monolayer WSi2N4 on AuAl2(111) was studied in ML-r2SCAN+rVV10 with HSE06 band edges (remark: this method failed a lab check), where its electron barrier equals 0.97 eV.